Surrogate-model predictions

crystal & case & theory & binding energy for Ca_Hf(-2) + Na_Hf(-3) → Ca_Hf–Na_Hf(-5) [eV] \\
\hline
m-HfO2 & Ca on Hf's site next to Na on Hf's site & ML-predicted HSE06 & -1.16 \\